Surrogate-model predictions

## α-beryllia, defect pair of a strontium-on-beryllium substitution and a calcium-on-beryllium substitution
ML-estimated HSE06 results
remark: shallow levels aren't counted
transition level above valence band (+1/0): 1.22 eV

## monoclinic hafnia (P2_1/c), defect pair of a tungsten-on-hafnium substitution and a phosphorus-on-oxygen substitution
ML-predicted HSE06 results
binding energy (positive if they attract) (P_O(-1) + W_Hf(-1) → P_O–W_Hf(-2)): 0.65 eV

## wurtzite GaN (P63mc), interstitial Be next to interstitial H
ML-HSE06 results
binding energy (positive if they attract) (Be_i(+2) + H_i(+1) → Be_i–H_i(+3)): -0.73 eV

## fluorite-type calcium fluoride (Fm-3m), migration of the hafnium interstitial, q = +4
ML-HSE06 results
migration barrier: 2.9 eV

## wurtzite aluminum nitride, defect pair of a rhenium-on-aluminum substitution and a niobium-on-aluminum substitution
ML-estimated HSE06 results
remark: shallow levels aren't counted
transition level above valence band (-1/-2): 5.35 eV

## CuAu-I ordered InGaAs2, defect pair of a missing arsenic atom and a molybdenum-on-indium substitution, ordered alloy phase
ML-estimated HSE06 results
remark: shallow levels aren't counted
transition level below conduction band (+2/+1): 0.53 eV

## hexagonal lanthana (P-3m1), migration of the bismuth interstitial, q = +1
estimated HSE06 results
migration barrier: 0.94 eV

## cubic diamond (carbon), defect pair of nickel at an interstitial site and a substitutional aluminum atom
ML-predicted HSE06 results
binding energy (positive if they attract) (Fermi level at the conduction band's bottom): -0.04 eV

## ordered crystalline IGZO (P2/m), migration of the boron interstitial, q = +1
surrogate HSE06 results
migration barrier: 1.36 eV

## fcc gold (Fm-3m), gold-vacancy-assisted migration of gold-site carbon
ML-estimated r²SCAN results
migration barrier: 0.53 eV

## hexagonal boron nitride, defect pair of a lanthanum-on-boron substitution and an arsenic-on-boron substitution
surrogate HSE06 results
binding energy (positive if they attract) (between neutral defects): 0.57 eV

## rhombohedral LaAlO3 (R-3c), C on La's site next to Zn on Al's site
ML-predicted HSE06 results
binding energy (positive if they attract) (C_La(+1) + Zn_Al(0) → C_La–Zn_Al(+1)): 0.83 eV